Approximate values: calculated results with some random noise added.

If you need the hole barrier from the first layer into the second for the InP/InP0.3125As0.6875 heterojunction grown on InAs0.6875P0.3125(001), approximate HSE06 + spin-orbit coupling gives about -0.26 eV.
For the hole barrier from the first layer into the second for the GaSb/Ga0.5625Al0.4375Sb heterojunction grown on Al0.1875Ga0.8125Sb(001), the approximate HSE06 + spin-orbit coupling value is about 0.2 eV.
Property: hole barrier from the first layer into the second; system: the GaP0.6875As0.3125/GaP heterojunction grown on GaP(001); approximate HSE06 + spin-orbit coupling value: 0.22 eV.
With exchange and correlation described by approximate HSE06 + spin-orbit coupling, the hole barrier from the first layer into the second for the Al0.625In0.375As/Al0.125In0.875As heterojunction grown on InP(001) is -0.37 eV.
The approximate dielectric-dependent hybrid + spin-orbit coupling result for the hole barrier from the first layer into the second of the β-Al0.5In0.25Ga1.25O3/β-In0.5Al0.5GaO3 heterojunction grown on β-Ga2O3(001) (remark: this method failed a lab check: barrier for holes) is about -0.1 eV.
For the hole barrier from the first layer into the second for the ZnTe0.5S0.5/Mg0.1875Zn0.8125Se heterojunction grown on ZnS0.5Te0.5(110), the approximate HSE06 + spin-orbit coupling value is about 0.67 eV.
The approximate HSE06 + spin-orbit coupling value of the hole barrier from the first layer into the second for In0.5625Al0.4375As/Zn0.5625Cd0.4375Se on InP(110) is about 0.8 eV.
At the approximate HSE06 + spin-orbit coupling level, the hole barrier from the first layer into the second for In0.25Al0.3125Ga0.4375As0.6875Sb0.3125/InP on InP(110) is about 0.39 eV.
When the Hg0.3125Zn0.5Mg0.1875Se/Mg0.875Cd0.125Se heterojunction grown on InP(110) is treated with approximate HSE06 + spin-orbit coupling, the hole barrier from the first layer into the second is 0.6 eV.
